Wherever a method is named below, the value is a machine-learned estimate of what it would give, not a calculation or measurement. Some random noise has been added.

When Na(110) bonded to N-ended ε-TaN-type TaN(11-21) with 9.5 atoms/nm² of B in between (remark: not checked against measurements) is treated with ML-estimated r2SCAN, the separation energy per unit area (after relaxation, impurity kept on the side that minimizes the energy) is 1.4 J/m².
Modelling the Sb(0001)/TaSi2(10-11) (C40 structure) stack with C at 1.90 monolayer coverage between the layers (remark: not checked against measurements) with ML-estimated r2SCAN, one finds that the relaxed separation work (lower of the values for leaving the impurity on the film or on the substrate) is about 0.15 J/m².
For the relaxed work of separation (cost per unit area of detaching the film, with the impurity on the more favourable face) of B-ended TaB2(0001) (aluminium diboride structure) covered first with F at 0.35 monolayer coverage and then with Cu(001) (remark: not checked against measurements), ML-estimated r2SCAN yields 1.02 J/m².
For the AgMg(110)/MoB2(10-14) (rhombohedral MoB2 structure) junction incorporating 2.1 atoms/nm² of B (remark: this method has passed no lab check, and failed one on pairs that react), the relaxed work of separation (impurity left on the energetically preferred surface) expected from ML-estimated r2SCAN+rVV10 is about 2.6 J/m2.
System: the Bi(0001)/Ti-ended aluminium diboride-type TiB2(0001) interface after the addition of 1.3e15 B atoms per square centimetre (remark: not checked against measurements); functional: ML-estimated r2SCAN; work of separation (relaxed, with the impurity staying on whichever surface gives the lower energy): 1.2 J/m2.
Property: work of separation (relaxed, with the impurity staying on whichever surface gives the lower energy); system: α-MoB-type MoB(112) covered first with a sheet density of 1.2e15 Al atoms per cm² and then with Ag(111) (remark: this method has passed no lab check, and failed one on pairs that react); ML-estimated r2SCAN+rVV10 value: 2.5 J/m2.
ML-estimated r2SCAN work of adhesion (energy per area to part the interface into relaxed surfaces, leaving the impurity where the energy is lower) for an interface holding 7.3e14 atoms/cm² of S between CuAu(101) and YOF(0001) (rhombohedral oxyfluoride structure) (remark: not checked against measurements): 0.2 J/m2.
Property: interfacial work of separation; system: Na2O(111) (antifluorite structure) covered first with N at a dose of 3.8e14 cm^-2 and then with Ir(001) (remark: this method failed a lab check: a work of adhesion's change between two substrates); ML-estimated r2SCAN+rVV10 value: 0.8 J/m2.
When the La(111)-on-anti-rutile-type Ti2N(101) interface carrying F at 1.11 monolayer coverage (remark: not checked against measurements) is treated with ML-estimated r2SCAN, the work of separation (relaxed, with the impurity staying on whichever surface gives the lower energy) is 1.16 J/m².
In the ML-estimated r2SCAN description of Sn(100) in contact with ZrO2(210) (polar orthorhombic hafnia structure) across an interface containing N impurities at 3.4e14 cm⁻² (remark: not checked against measurements), the work of separation after relaxation is 1.04 J/m².
In ML-estimated r2SCAN, the relaxed work of separation associated with Cu(111) on AlF3(01-12) (rhombohedral trifluoride structure) with 1.1e15 atoms/cm² of P where the two meet (remark: not checked against measurements) is 0.1 J/m2.
Modelling Ag(111) in contact with ZrO2-ended BaZrO3(001) (cubic perovskite structure) across an interface containing N at a dose of 3.4e14 cm^-2 (remark: not checked against measurements) with ML-estimated r2SCAN, one finds that the impurity-modified work of separation is 0.2 J/m2.
With exchange and correlation described by ML-estimated r2SCAN, the relaxed work of separation (impurity left on the energetically preferred surface) for the interface between Pt(111) and ZrO2(210) (polar orthorhombic hafnia structure) containing an amount of O equivalent to 0.62 ML (remark: not checked against measurements) is 0.5 J/m².
The ML-estimated r2SCAN value of the relaxed work of adhesion for Au(001) deposited over 1.2e15 atoms/cm² of F on MnP-type NiGe(011) (remark: not checked against measurements) is 0.0 J/m².
